Properties predicted by machine learning (not simulated directly).

ML-r2SCAN+U run on FeCo7Sb8Ir7RuO48 in P-31c, trigonal (remark: without LO-TO splitting) finished: highest zone-center phonon frequency = 753 cm⁻¹
ML-r²SCAN run on SnMg2Ca2Si in P4mm, tetragonal (remark: without LO-TO splitting) finished: highest zone-center phonon frequency = 289 cm⁻¹
ML-r²SCAN run on Pd3Sr2O8 in R-3m, rhombohedral (remark: without LO-TO splitting) finished: highest zone-center phonon frequency = 602 cm⁻¹
ML-r2SCAN+rVV10 run on Mg6N2Te3 in R-3c, rhombohedral (remark: without LO-TO splitting) finished: highest zone-center phonon frequency = 592 cm⁻¹
ML-r2SCAN+U run on Li5Ga3Sb2O10 in P1 (remark: without LO-TO splitting) finished: highest zone-center phonon frequency = 780 cm⁻¹
ML-HSE06 run on B2O3 in R-3c, rhombohedral (remark: without LO-TO splitting) finished: highest zone-center phonon frequency = 1526 cm⁻¹
ML-r2SCAN+U run on TaW5O20N in Cm, monoclinic (remark: without LO-TO splitting) finished: highest zone-center phonon frequency = 1314 cm⁻¹
ML-r²SCAN run on Y3Al3Cr2O12 in R-3 (remark: without LO-TO splitting) finished: highest zone-center phonon frequency = 790 cm⁻¹